* tetragonal TiAl3(101) deposited on tetragonal PbTiO3(100): ML-r2SCAN+rVV10 with HSE06 band edges (remark: this method failed a lab check) electron barrier height 0.29 eV
* face-centered cubic Al(111) deposited on tetragonal SrS2(112): ML-r2SCAN+rVV10 with HSE06 band edges (remark: this method failed a lab check) electron barrier height 1.27 eV
* cubic Co2MnSi(211) deposited on orthorhombic PtO2(110): ML-r2SCAN+rVV10 with HSE06 band edges (remark: this method failed a lab check) electron barrier height 0.94 eV
* tetragonal Mo2B(211) deposited on tetragonal SrO2(001): ML-r2SCAN+rVV10 with HSE06 band edges (remark: this method failed a lab check) electron barrier height 3.28 eV
* orthorhombic PtSi(011) deposited on trigonal HfS2(0001): ML-r2SCAN+rVV10 with HSE06 band edges (remark: this method failed a lab check) electron barrier height 0.24 eV
* P63/mmc Zr(0001) on Fd-3m La2Zr2O7(110): ML-r2SCAN+rVV10 with HSE06 band edges (remark: this method failed a lab check) electron barrier height 1.38 eV
* hexagonal Ti2AlC(0001) deposited on tetragonal Ga2AsP(100) [zincblende (110)]: ML-r2SCAN+rVV10 with HSE06 band edges (remark: this method failed a lab check) electron barrier height 0.81 eV
* D8m W5Si3(110) deposited on cubic PbSe(110): ML-r2SCAN+rVV10 with HSE06 band edges (remark: this method failed a lab check) electron barrier height -0.28 eV